# Output of a DFT surrogate for materials that may not exist (not simulated directly)

(1 0 0) O$_{3}$Rb surface (Aea2, no. 41), from the bulk band edges
functional: ML-HSE06
ionization energy: 5.9 eV

GaLaN (P4/nmm, no. 129)
functional: ML-r2SCAN+rVV10
formation energy: -1.1 eV per atom

Fd-3m YPt2(110) on P-3m1 La2O2S(01-11)
functional: ML-r2SCAN+rVV10 with HSE06 band edges
remark: this method failed a lab check
electron barrier: 1.2 eV

Pd(001) on TaN-ended Ta2N(11−21) (ε-Fe2N structure)
functional: ML-r2SCAN+rVV10
remark: this method failed a lab check
work of separation: 4.6 J/m²

Sr6Pd2Cu (P-6), (21-30) surface
functional: ML-r2SCAN
surface energy: 0.5 J/m²

C$_{14}$H$_{12}$F$_{2}$Co$_{2}$ (P2$_{1}$/c, no. 14)
functional: ML-r2SCAN+rVV10
electron effective mass: 5 electron masses

Ir$_{4}$La$_{8}$MgNi$_{3}$O$_{24}$ (P$\bar{1}$, no. 2)
functional: ML-r2SCAN
remark: without LO-TO splitting
highest zone-center phonon: 669 cm⁻¹

amorphous Co65K16Ti19
functional: ML-r2SCAN
remark: a learned potential made the glass
formation energy: 0.2 eV/atom

melt-quenched amorphous Mo$_{0.46}$Ta$_{0.36}$Bi$_{0.18}$
functional: ML-r2SCAN
remark: a learned potential made the glass
formation energy: 0.3 eV/atom

AlS$_{1.29}$N$_{0.14}$/single-layer molybdenum disulfide gate stack
functional: ML-r2SCAN with hybrid band edges
remark: a learned potential made the glass; this method failed a lab check
electron barrier: 1.7 eV

(01$\bar{1}$2) Br$_{9}$Eu$_{2}$P$_{7}$RbTl$_{3}$ surface (R$\bar{3}$m, no. 166), from the bulk band edges
functional: ML-r2SCAN+rVV10
ionization energy: 4.1 eV

Al$_{4}$Ge$_{6}$Hf$_{2}$Mn$_{3}$Zr$_{2}$ (F222, no. 22)
functional: ML-r2SCAN
phonon-limited resistivity at 300 K: 64 μΩ cm

As7H12 (P-1), (120) surface
functional: ML-r2SCAN+rVV10
ionization energy: 5.1 eV

KAu(IO3)4 (C2)
functional: ML-r2SCAN
static dielectric constant: 9

Ba$_{2}$O$_{4}$Pb (C2/m, no. 12)
functional: ML-r2SCAN
electronic permittivity: 4.5

glassy As$_{0.47}$S$_{0.34}$La$_{0.19}$
functional: ML-r2SCAN+rVV10
remark: a learned potential made the glass
density: 4.7 g/cm³